orthorhombic BaCsScSe3 (Cmcm) by ML-r²SCAN => clamped-ion permittivity ε∞ computed with the r2SCAN functional 4.95